Compound & Functional & Remark & Electron barrier [eV] \\
\hline
ScNi2 on α-Ga2O3(0001) & ML-r²SCAN with HSE06 band edges & this method failed a lab check & 0.04 \\
ZnO (000$\bar{1}$) covered by V$_3$Ir & ML-r²SCAN with HSE06 band edges & this method failed a lab check & 0.24 \\
Ta2Si on InAlAs2(001) & ML-r²SCAN with HSE06 band edges & this method failed a lab check & 0.56 \\
β-Ga$_2$O$_3$ ($\bar{2}$01) covered by VNi$_2$Ga & ML-r²SCAN with HSE06 band edges & this method failed a lab check & 0.24 \\